Machine-learning estimates, not calculations

Within surrogate r2SCAN+rVV10, tetragonal W2B (211) grown on cubic BaNbO3 (100) is found to have a work of separation W_sep of 2.66 J/m2. Within surrogate r2SCAN+rVV10, rhombohedral IrF3 (10-14) grown on SiO2 (001) (I-42d) is found to have a work of separation W_sep of 2.27 J/m2.